At the ML-DFT-r2SCAN level, the (100) surface of GeSiS3 in Pc shows an ionization potential of 6.08 eV.
At the ML-r2SCAN+rVV10 level, the (301̄) surface plane of Zn₂Si₂As₃P in C2 shows an ionization potential of 5.41 eV.
At the ML-r2SCAN+U level, the (0001) surface plane of Ni₂MnGeO₆ in R3 shows an ionization potential of 5.66 eV.
At the ML-DFT-r2SCAN level, the (110) surface plane of Hf₂Ni₂AlSb in I4̄2d shows an ionization potential of 4.12 eV.
At the ML-r2SCAN+rVV10 level, the (112) surface of AgGa3Sb2Te2 in P-4m2 shows an ionization potential of 4.98 eV.
At the ML-DFT-r2SCAN level, the (011̄5) surface plane of RbPaBr₆ in R3̄m shows an ionization potential of 7.14 eV.
At the ML-DFT-r2SCAN level, the (102) surface plane of TlCuZn₁₄S₁₆ in I4̄2m shows an ionization potential of 5.55 eV.
At the ML-r2SCAN+rVV10 level, the (201̄) surface plane of Cs₂MgGeTe₄ in C2 shows an ionization potential of 4.37 eV.
At the ML-DFT-r2SCAN level, the (133̄) surface plane of nickel(II) carbonate in C2/c shows an ionization potential of 6.68 eV.
According to ML-DFT-r2SCAN, the (0001) surface plane of Y₃GdO₆ in R3̄ has an ionization potential of 4.22 eV.
At the ML-DFT-r2SCAN level, the (113) surface plane of CuBe₃₁O₃₂ in Fmm2 shows an ionization potential of 5.67 eV.
According to ML-r2SCAN+rVV10, the (001) surface plane of tetrafluoromethane in I4/mmm has an ionization potential of 10.11 eV.